Learned estimates of DFT results for possibly hypothetical materials (not simulated directly)

Within ML-DFT-r2SCAN, AlSi in P-1 is found to have a plasma frequency of 4.70 eV.

Li_Ca in calcium indium sulfide in No. 66 was studied in ML-r²SCAN with HSE06 band edges (remark: further charges may be stable), where its acceptor ionization energy (0/-) equals 0.48 eV.

a film of Ag₃Mo on SiO₂ was studied in ML-DFT-r2SCAN (remark: a learned potential made the glass), where its unrelaxed work of separation equals 0.20 J m⁻².

Within ML-DFT-r2SCAN, the (103) surface plane of Zn₅Ir₅La₂ in No. 47 is found to have an electron work function of 3.84 eV.

Within ML-DFT-PBEsol, ZrV2Ge2C2 in P-3m1 is found to have a G of 98 GPa.

Within ML-r²SCAN+rVV10, the NiSi₂(111)/1L α-In₂Se₃ (tetrahedral In down) junction is found to have an unrelaxed work of separation W_sep of 0.29 J m⁻².

Within ML-DFT-r2SCAN, cubic thorium dioxide (remark: without LO-TO splitting) is found to have a maximum zone-center phonon frequency (no LO-TO splitting) of 435 cm^-1.

Within ML-DFT-r2SCAN, MnTa2B6 in R-3m is found to have a K_0 of 272 GPa.

Within ML-r²SCAN+rVV10 with HSE06 band edges, the Nb(110)/1L BiOCl junction (remark: this method failed a lab check) is found to have an n-type Schottky barrier of -0.45 eV.

SrSnO3/KTaO3 on Sr0.5Pb0.5ZrO3(001) was studied in an ML model of a dielectric-dependent hybrid + spin-orbit coupling (remark: this method failed a lab check), where its conduction band offset E_c(second layer) − E_c(first layer) equals 0.03 eV.

Within ML-DFT-r2SCAN, NpTlO₄ in No. 15 is found to have a formation enthalpy of -2.32 eV per atom.

Rh₈NbScZrY in No. 121 was studied in ML-DFT-r2SCAN, where its K_0 equals 197 GPa.

Within ML-DFT-r2SCAN, Rh₂CoMgN in No. 123 is found to have an estimated electronic band gap of 0.00 eV.

Pt(001)/MoN(101̄0) was studied in ML-r²SCAN+rVV10 (remark: this method failed a lab check), where its work of separation (WoS) equals 3.27 J m⁻².

Within ML-HSE06 + spin-orbit coupling, the In₀.₅Al₀.₃₁₂₅Ga₀.₁₈₇₅As–GaAs heterointerface grown on GaAs(110) (remark: this method failed a lab check) is found to have a valence band offset E_v(first layer) − E_v(second layer) of 0.05 eV.

AlGaAs₂(110) with a Mo₃Ga overlayer was studied in ML-DFT-r2SCAN, where its specific interfacial energy equals 1.55 J m⁻².